Estimated by a model fitted to DFT

Q: What does ML-estimated DFT-HSE06 give for Ga on Si's site next to Ga on Si's site in HfSiO4 [I41/amd]?
A: The binding energy (Ga_Si• + Ga_Si• -> (Ga_Si–Ga_Si)••, positive means attraction) is 0.44 eV.

Task: estimate the ML-DFT-HSE06 result for a substitutional niobium impurity at the tungsten site neighboring a substitutional carbon impurity at the selenium site in 2H-WSe₂ [No. 194].
Answer: binding energy (neutral defects, positive means attraction) -0.04 eV

Q: What does ML-predicted DFT-HSE06 give for a substitutional yttrium impurity at the boron site neighboring a substitutional tantalum impurity at the boron site in hexagonal BN (remark: shallow levels aren't counted)?
A: The trap level Et − Ev (0/+1) is 3.24 eV.

Task: estimate the ML-predicted DFT-HSE06 result for Ruᵢ diffusion in tetragonal ZrO₂ (neutral charge state).
Answer: migration barrier 1.52 eV